TaSe2/BiOI monolayer contact
functional: ML-r²SCAN+rVV10
unrelaxed work of separation: 0.24 J/m²

monolayer ZrS2 on As(0001)
functional: ML-r²SCAN+rVV10
unrelaxed work of separation: 0.31 J/m²

IrTe2/WSe2 monolayer contact
functional: ML-r²SCAN+rVV10
unrelaxed work of separation: 0.32 J/m²

Ag (110)/MoTe2 monolayer contact
functional: ML-r²SCAN+rVV10
unrelaxed work of separation: 0.80 J/m²

Cr (110)/ZrS2 monolayer contact
functional: ML-r²SCAN+rVV10
unrelaxed work of separation: 2.90 J/m²

monolayer Bi2Se3 on Rh(111)
functional: ML-r²SCAN+rVV10
unrelaxed work of separation: 1.67 J/m²

Ir (110)/BiOI monolayer contact
functional: ML-r²SCAN+rVV10
unrelaxed work of separation: 0.97 J/m²

monolayer PdSe2 on Td-WTe2
functional: ML-r²SCAN+rVV10
unrelaxed work of separation: 0.28 J/m²

RhTe2/MoS2 monolayer contact
functional: ML-r²SCAN+rVV10
unrelaxed work of separation: 0.31 J/m²

Pt (100)/SnS2 monolayer contact
functional: ML-r²SCAN+rVV10
unrelaxed work of separation: 2.75 J/m²

monolayer SnS on TiTe2
functional: ML-r²SCAN+rVV10
unrelaxed work of separation: 0.33 J/m²

TiN (110)/MoSSe monolayer (Se side down) contact
functional: ML-r²SCAN+rVV10
unrelaxed work of separation: 1.11 J/m²

TaSe2/PtSe2 monolayer contact
functional: ML-r²SCAN+rVV10
unrelaxed work of separation: 0.30 J/m²

Nb2CS2/MoTe2 monolayer contact
functional: ML-r²SCAN+rVV10
unrelaxed work of separation: 0.36 J/m²

Ti2CCl2/HfS2 monolayer contact
functional: ML-r²SCAN+rVV10
unrelaxed work of separation: 0.24 J/m²

Hf (0001)/α-In2Se3 monolayer (octahedral In down) contact
functional: ML-r²SCAN+rVV10
unrelaxed work of separation: 6.13 J/m²